ML estimates for possibly hypothetical materials (not calculations).

Formula & Functional & Remark & Interfacial work of separation [J m⁻²] \\
\hline
WSi-terminated W5Si3-type W5Si3 (110)/Ga (010) interface & ML-r2SCAN+rVV10 & this method failed a lab check & 3.23 \\
fluorite-type SrF2 (110)/Cu (001) interface & ML-r2SCAN+rVV10 & this method failed a lab check & 0.49 \\
anti-CdI2-type Nb2C (0001)/Al3Sc (111) interface & ML-r2SCAN+rVV10 & this method failed a lab check & 3.92 \\
FeB-type ZrSi (111)/Tl (0001) interface & ML-r2SCAN+rVV10 & this method failed a lab check & 1.29 \\
δ-MoN-type MoN (0001)/Cr (110) interface & ML-r2SCAN+rVV10 & this method failed a lab check & 4.65 \\
AgMg(110) on BeO(11−20) (wurtzite structure) & ML-r2SCAN+rVV10 & this method failed a lab check & 0.57 \\
Ga(010) on SrF2(111) (fluorite structure) & ML-r2SCAN+rVV10 & this method failed a lab check & 0.32 \\
Fe2P-type Pd2Si (11−21)/Ni (001) interface & ML-r2SCAN+rVV10 & this method failed a lab check & 3.77 \\
B-type pentoxide-type Nb2O5 (111)/NiAl (110) interface & ML-r2SCAN+rVV10 & this method failed a lab check & 0.98 \\
scheelite-type PbWO4 (101)/Al3Sc (111) interface & ML-r2SCAN+rVV10 & this method failed a lab check & 0.70 \\
rock salt-type KBr (001)/Fe (110) interface & ML-r2SCAN+rVV10 & this method failed a lab check & 0.50 \\
TiSi2 (111) (C54 type)/Y (0001) interface & ML-r2SCAN+rVV10 & this method failed a lab check & 3.08 \\
wurtzite-type AlN (10−10)/Ir (001) interface & ML-r2SCAN+rVV10 & this method failed a lab check & 3.32 \\
Ni(111) on TaC(110) (rock salt structure) & ML-r2SCAN+rVV10 & this method failed a lab check & 4.64 \\
BaO-terminated cubic perovskite-type BaSnO3 (001)/NiAl (110) interface & ML-r2SCAN+rVV10 & this method failed a lab check & 0.87 \\
Sn(100) on TiSi2(001) (C54 structure) & ML-r2SCAN+rVV10 & this method failed a lab check & 1.60 \\
V-terminated cubic perovskite-type SrVO3 (001)/Co (0001) interface & ML-r2SCAN+rVV10 & this method failed a lab check & 1.90 \\
valentinite-type Sb2O3 (100)/Pd (001) interface & ML-r2SCAN+rVV10 & this method failed a lab check & 1.02 \\
CrB-type TaB (101)/Ru (0001) interface & ML-r2SCAN+rVV10 & this method failed a lab check & 4.97 \\
Ta-terminated aluminium diboride-type TaB2 (0001)/Os (0001) interface & ML-r2SCAN+rVV10 & this method failed a lab check & 6.41 \\
N-terminated antiperovskite-type Ti3AlN (111)/Tl (0001) interface & ML-r2SCAN+rVV10 & this method failed a lab check & 1.27 \\
Mo-terminated cubic perovskite-type SrMoO3 (001)/Ir (001) interface & ML-r2SCAN+rVV10 & this method failed a lab check & 3.20 \\
orthorhombic perovskite-type LaGaO3 (120)/Al (001) interface & ML-r2SCAN+rVV10 & this method failed a lab check & 1.43 \\
Ti-terminated aluminium diboride-type TiB2 (0001)/Ga (010) interface & ML-r2SCAN+rVV10 & this method failed a lab check & 3.80 \\
fluorite-type CoSi2 (110)/RuAl (110) interface & ML-r2SCAN+rVV10 & this method failed a lab check & 4.21 \\
Cu(111) on Ti-ended TiB2(0001) (aluminium diboride structure) & ML-r2SCAN+rVV10 & this method failed a lab check & 4.41 \\
Pt3Sn(111) on TiB(101) (FeB structure) & ML-r2SCAN+rVV10 & this method failed a lab check & 3.79 \\
rutile-type RuO2 (100)/Al (111) interface & ML-r2SCAN+rVV10 & this method failed a lab check & 3.91 \\
W(110) on Si-ended Mo3Si(110) (A15 structure) & ML-r2SCAN+rVV10 & this method failed a lab check & 4.65 \\
V-terminated cubic perovskite-type SrVO3 (001)/CoAl (110) interface & ML-r2SCAN+rVV10 & this method failed a lab check & 1.89 \\
lithium metasilicate-type Li2SiO3 (100)/Pt (001) interface & ML-r2SCAN+rVV10 & this method failed a lab check & 0.71 \\
C40-type TaSi2 (11−21)/Mg (0001) interface & ML-r2SCAN+rVV10 & this method failed a lab check & 2.00 \\